ML estimates for materials that may not exist:

Crystal; Space group; Theory; Elastic stiffness constant C13 [GPa]
Nb5Sb; Cmmm; ML-DFT (r2SCAN); 142